Machine-learning estimates, not calculations

cubic ScN (100) with a cubic HfB12 (100) overlayer
functional: ML-predicted r2SCAN+rVV10
remark: this method failed a lab check: work of separation
interfacial work of separation: 3.03 J m⁻²

cubic HfW2 (100) with a hexagonal Zr (10-10) overlayer
functional: ML-predicted r2SCAN+rVV10
interfacial work of separation: 4.98 J m⁻²

rhombohedral NiS (10-11) with a tetragonal Mo2N (001) overlayer
functional: ML-predicted r2SCAN+rVV10
interfacial work of separation: 2.45 J m⁻²

orthorhombic Sc2S3 (001) with a rhombohedral Y2C (0001) overlayer
functional: ML-predicted r2SCAN+rVV10
remark: this method failed a lab check: work of separation
interfacial work of separation: 1.61 J m⁻²

trigonal HfTe2 (0001) with a cubic Mo3Ga (100) overlayer
functional: ML-predicted r2SCAN+rVV10
interfacial work of separation: 1.66 J m⁻²

monoclinic InGa3N4 (010) [wurtzite (11-20)] with a cubic SrMg (111) overlayer
functional: ML-predicted r2SCAN+rVV10
remark: this method failed a lab check: work of separation
interfacial work of separation: 2.12 J m⁻²

orthorhombic YScO3 (100) with a cubic MgAu (110) overlayer
functional: ML-predicted r2SCAN+rVV10
remark: this method failed a lab check: work of separation
interfacial work of separation: 1.34 J m⁻²

trigonal Ti3O (10-11) with a cubic Ag (111) overlayer
functional: ML-predicted r2SCAN+rVV10
interfacial work of separation: 2.84 J m⁻²

hexagonal LaGa2 (10-12) with a hexagonal MgB2 (10-11) overlayer
functional: ML-predicted r2SCAN+rVV10
interfacial work of separation: 1.79 J m⁻²

cubic RbBr (100) with a cubic HfN (100) overlayer
functional: ML-predicted r2SCAN+rVV10
remark: this method failed a lab check: work of separation
interfacial work of separation: 0.4 J m⁻²

cubic Ca3SnO (110) with a W (100) (Pm-3n) overlayer
functional: ML-predicted r2SCAN+rVV10
remark: this method failed a lab check: work of separation
interfacial work of separation: 1.79 J m⁻²

monoclinic Ta2Se3 (10-1) with a tetragonal FePt (001) overlayer
functional: ML-predicted r2SCAN+rVV10
interfacial work of separation: 2.05 J m⁻²

orthorhombic KO (111) with a monoclinic Pt3Si (110) overlayer
functional: ML-predicted r2SCAN+rVV10
remark: this method failed a lab check: work of separation
interfacial work of separation: 0.73 J m⁻²

Fm-3m Ir(100) on P63/mmc MnAs(10-10)
functional: ML-predicted r2SCAN+rVV10
interfacial work of separation: 3.58 J m⁻²

Be(0001) on TiC(001) (rock salt structure)
functional: ML-predicted r2SCAN+rVV10
remark: this method has passed no lab check, and failed one on pairs that react
interfacial work of separation: 2.52 J m⁻²

cubic AgBr (100) with an orthorhombic Cu3Al (001) overlayer
functional: ML-predicted r2SCAN+rVV10
remark: this method failed a lab check: work of separation
interfacial work of separation: 1.32 J m⁻²

cubic KZnF3 (110) with a monoclinic Nb2O5 (100) overlayer
functional: ML-predicted r2SCAN+rVV10
interfacial work of separation: 0.88 J m⁻²

orthorhombic Mo2C (010) with a hexagonal Cd (10-10) overlayer
functional: ML-predicted r2SCAN+rVV10
interfacial work of separation: 2.42 J m⁻²

Fd-3m YNi2(100) on Fm-3m ZrN(100)
functional: ML-predicted r2SCAN+rVV10
interfacial work of separation: 2.41 J m⁻²

Pnma Sr3SiO(010) on I23 Bi12GeO20(100)
functional: ML-predicted r2SCAN+rVV10
interfacial work of separation: 1.47 J m⁻²

tetragonal Cu2ZnGeSe4 (101) with a tetragonal CoSn2 (101) overlayer
functional: ML-predicted r2SCAN+rVV10
remark: this method failed a lab check: work of separation
interfacial work of separation: 0.95 J m⁻²

trigonal AgScSe2 (10-12) with a tetragonal TiAl (101) overlayer
functional: ML-predicted r2SCAN+rVV10
remark: this method failed a lab check: work of separation
interfacial work of separation: 1.64 J m⁻²

trigonal MgBe2N2 (10-11) with a tetragonal AgAlSe2 (110) overlayer
functional: ML-predicted r2SCAN+rVV10
interfacial work of separation: 0.46 J m⁻²

cubic ZrB12 (110) with a cubic PdSb2 (110) overlayer
functional: ML-predicted r2SCAN+rVV10
interfacial work of separation: 2.4 J m⁻²

orthorhombic MoO3 (100) with a tetragonal YSi2 (101) overlayer
functional: ML-predicted r2SCAN+rVV10
remark: this method failed a lab check: work of separation
interfacial work of separation: 2.66 J m⁻²

cubic InTe (110) with a tetragonal Ta2Ni (211) overlayer
functional: ML-predicted r2SCAN+rVV10
interfacial work of separation: 2.31 J m⁻²

orthorhombic PtGe2 (110) with a cubic Cr (110) overlayer
functional: ML-predicted r2SCAN+rVV10
interfacial work of separation: 2.87 J m⁻²

tetragonal VNi3 (001) with a cubic Ti3InN (110) overlayer
functional: ML-predicted r2SCAN+rVV10
interfacial work of separation: 4.44 J m⁻²

orthorhombic CaSc2O4 (100) with an orthorhombic Ti3B4 (001) overlayer
functional: ML-predicted r2SCAN+rVV10
remark: this method failed a lab check: work of separation
interfacial work of separation: 1.33 J m⁻²

tetragonal Mn2Au (103) with a tetragonal NbRu (101) overlayer
functional: ML-predicted r2SCAN+rVV10
interfacial work of separation: 3.61 J m⁻²

cubic BaTe (100) with an orthorhombic Ru4Si3 (001) overlayer
functional: ML-predicted r2SCAN+rVV10
remark: this method failed a lab check: work of separation
interfacial work of separation: 1.29 J m⁻²

trigonal Ge2As2Te5 (0001) with a rhombohedral NiS (02-21) overlayer
functional: ML-predicted r2SCAN+rVV10
remark: this method failed a lab check: work of separation
interfacial work of separation: 0.55 J m⁻²